Output of a DFT surrogate for possibly hypothetical materials.

With ML-r2SCAN+rVV10, we obtain for monolayer α-In$_2$Se$_3$ (tetrahedral In down) in contact with Al(100) an ideal work of separation (unrelaxed) of 0.29 J/m^2.